Rough figures, taken from calculations and perturbed at random

We ran approximate DFT (r2SCAN) on Cu migration by the interstitial mechanism in TiO2 (I41/amd) (anatase, charge +1) and found that its migration energy (E_m) for three-dimensional transport is 0.36 eV.
When In(i) diffusion in 4H-silicon carbide (P63mc) (singly positive) is calculated with approximate DFT (r2SCAN), the barrier to migration along the (0 0 1) plane is 3.36 eV.
When Fe(i) diffusion in ordered ferroelectric HZO (Pc) (triply positive, unpaired electrons: 1) is calculated with approximate DFT (r2SCAN) (remark: If the spin changes on the way, to 3 unpaired electrons, the barrier in r2SCAN in the smaller cell could be as low as 2.37 eV; If the spin changes on the way, to 5 unpaired electrons, the barrier in r2SCAN could be as low as 2.23 eV; If the spin changes on the way, to 5 unpaired electrons, the barrier in HSE06 could be as low as 2.06 eV), the E_mig along [1 0 0] is 2.86 eV.
When As migration by the vacancy mechanism in CdTe (F-43m) (zinc-blende, on Te's site, paired with a vacancy of Te, charge +1) is calculated with approximate DFT (r2SCAN), the migration energy (E_m) for three-dimensional transport is 1.16 eV.
When S(i) diffusion in hexagonal boron nitride (P63/mmc) (net charge 0) is calculated with approximate DFT (r2SCAN), the barrier to migration along the (0 0 1) plane is 0.21 eV.
When P migration by the interstitial mechanism in La2O3 (P-3m1) (hexagonal, charge +5) is calculated with approximate DFT (r2SCAN) (remark: The lowest form's or the saddle's largest moves, in the smaller cell and then in HSE06, add up to over 0.8 Å, so HSE06's value is less sure), the barrier to migration along the (0 0 1) plane is 2.39 eV.
We ran approximate DFT (r2SCAN) on diffusion of the Ga(Ge)-V(Ge) complex in rutile germanium dioxide (P42/mnm) (net charge -5) (remark: The guest and the vacancy have formal charges of one sign, so they may repel, and be kept together only by the definition) and found that its E_mig along [1 -1 0] is 3.22 eV.
When W(i) diffusion in rhombohedral lanthanum aluminate (R-3c) (doubly positive, unpaired electrons: 2) is calculated with approximate DFT (r2SCAN) (remark: If the spin changes on the way, to 0 unpaired electrons, the barrier in r2SCAN could be as low as 1.05 eV, or lower if opposite spins part; If the spin changes on the way, to 0 unpaired electrons, the barrier in HSE06 could be as low as 1.02 eV, or lower if opposite spins part), the E_mig along [1 2 -1] is 1.57 eV.
We ran approximate DFT (r2SCAN) on Au(i) diffusion in orthorhombic yttrium fluoride (Pnma) (triply positive) and found that its migration energy (E_m) for three-dimensional transport is 1.76 eV.